Machine-learning estimates for real and hypothetical materials (not simulated directly):

With ML-HSE06, we obtain for Ir8As8Te3Se5 (R3) a predicted band-gap energy of 1.57 eV.

Calculations on Ag2In2Te3S (C2) with ML-HSE06 yield a predicted band-gap energy of 1.09 eV.

With ML-HSE06, we obtain for Cs2TlCl5 (Pnma) a predicted band-gap energy of 3.06 eV.

Calculations on Fe16Mo7O32Te (I222) with ML-GW (G₀W₀@r²SCAN) yield a predicted band-gap energy of 1.04 eV.